Predictions of a model fitted to DFT for real and hypothetical materials (not simulated directly):

When a solid solution of cobalt in titanium at a temperature of 900 K is calculated with ML-r2SCAN, the free energy of grain boundary segregation is -0.65 eV.
When C in W at 650 K is calculated with ML-r2SCAN, the free energy of grain boundary segregation is -2.83 eV.
We ran ML-r2SCAN on Hf solute in hcp Co at 800 K and found that its free energy of grain boundary segregation is -0.66 eV.
We ran ML-r2SCAN on a solid solution of iridium in molybdenum at a temperature of 600 K and found that its free energy of grain boundary segregation is -1.28 eV.
We ran ML-r2SCAN on a solid solution of silicon in nickel at a temperature of 600 K and found that its free energy of grain boundary segregation is -0.40 eV.
When B in Al at 650 K is calculated with ML-r2SCAN, the free energy of grain boundary segregation is -0.80 eV.
We ran ML-r2SCAN on a solid solution of bismuth in molybdenum at a temperature of 900 K and found that its free energy of grain boundary segregation is -1.59 eV.
We ran ML-r2SCAN on a solid solution of nitrogen in platinum at a temperature of 850 K and found that its free energy of grain boundary segregation is -0.32 eV.
We ran ML-r2SCAN on a solid solution of germanium in nickel at a temperature of 550 K and found that its free energy of grain boundary segregation is -0.38 eV.
We ran ML-r2SCAN on a solid solution of chromium in copper at a temperature of 750 K and found that its free energy of grain boundary segregation is -0.30 eV.
When a solid solution of zirconium in titanium at a temperature of 850 K is calculated with ML-r2SCAN, the free energy of grain boundary segregation is -0.16 eV.
We ran ML-r2SCAN on a solid solution of calcium in nickel at a temperature of 600 K and found that its free energy of grain boundary segregation is -1.62 eV.
We ran ML-r2SCAN on a solid solution of thallium in tantalum at a temperature of 450 K and found that its free energy of grain boundary segregation is -0.55 eV.
We ran ML-r2SCAN on a solid solution of hafnium in copper at a temperature of 900 K and found that its free energy of grain boundary segregation is -0.82 eV.
When Te in Mo at 600 K is calculated with ML-r2SCAN, the free energy of grain boundary segregation is -1.36 eV.
We ran ML-r2SCAN on a solid solution of thallium in cobalt at a temperature of 900 K and found that its free energy of grain boundary segregation is -0.90 eV.
We ran ML-r2SCAN on a solid solution of carbon in palladium at a temperature of 400 K and found that its free energy of grain boundary segregation is -0.31 eV.
We ran ML-r2SCAN on a solid solution of beryllium in copper at a temperature of 700 K and found that its free energy of grain boundary segregation is -0.40 eV.
When a solid solution of iridium in palladium at a temperature of 750 K is calculated with ML-r2SCAN, the free energy of grain boundary segregation is -0.13 eV.
When a solid solution of barium in platinum at a temperature of 700 K is calculated with ML-r2SCAN, the free energy of grain boundary segregation is -1.94 eV.
When a solid solution of calcium in copper at a temperature of 600 K is calculated with ML-r2SCAN, the free energy of grain boundary segregation is -1.37 eV.
When a solid solution of nitrogen in titanium at a temperature of 750 K is calculated with ML-r2SCAN, the free energy of grain boundary segregation is -0.05 eV.
When a solid solution of cadmium in tungsten at a temperature of 650 K is calculated with ML-r2SCAN, the free energy of grain boundary segregation is -1.44 eV.
We ran ML-r2SCAN on a solid solution of platinum in tungsten at a temperature of 600 K and found that its free energy of grain boundary segregation is -1.75 eV.